At the ML-r2SCAN+rVV10 level, Ag4TiSe4 [I-42m] shows an estimated bandgap energy of 1.31 eV.

At the ML-DFT (r2SCAN) level, the (1 0 0) surface plane of monoclinic C4Sc5Ti [No. 12] shows a workfunction of 3.36 eV.

According to ML-r2SCAN with HSE06 band edges, Sc3Si5 on top of 4H-SiC(000-1) (remark: this method failed a lab check) has an n-type barrier height of 1.15 eV.

According to ML-DFT (r2SCAN), the (10-10) surface plane of hexagonal Cu9Mn3Sb7Sc2 [No. 174] has a surface energy γ of 0.65 J m-2.

At the ML-DFT (r2SCAN) level, monoclinic AuPtY2 [No. 11] shows a compression modulus of 100 GPa.

At the ML-DFT (r2SCAN) level, Hf5Zr6Sn9O40 [P21] shows an enthalpy of formation of -2.88 eV per atom.

At the ML-DFT (r2SCAN) level, Ba2La2O5 [C2/m] shows an effective mass of electrons of 0.80 m₀.

At the ML-r2SCAN with HSE06 band edges level, a Ge-on-N substitution (Ge_N) in hexagonal magnesium cyanamide [No. 194] (under the most favorable growth conditions for the defect) (remark: further charges may be stable) shows a midgap formation energy of 6.39 eV.

At the ML-r2SCAN with hybrid band edges level, Y0.6Sc0.4O1.29N0.14/4H-SiC (remark: a learned potential made the glass; this method failed a lab check) shows a conduction band discontinuity (barrier for electrons) of 0.17 eV.

According to ML-r2SCAN+rVV10, tetragonal GeHgSe4Tl2 [No. 121] has an effective mass of electrons of 0.40 m₀.

According to ML-r2SCAN with HSE06's shift, amorphous Si44Mo43P13 oxide (remark: a learned potential made the glass; this method failed a lab check) has an estimated E_g (Tauc) of 4.20 eV.

According to ML-r2SCAN+rVV10, the (0 1 1) surface plane of triclinic F5NS2Si [No. 2] has a surface energy γ of 0.17 J m-2.